Properties predicted by machine learning for real and hypothetical materials (not first-principles results).

CeCr(PO4)2 [P-3] by ML-PBEsol+U -> static k value 14.5
TiSi3S2O12 [Pc] by ML-r2SCAN+U and HSE06 -> static k value 6.02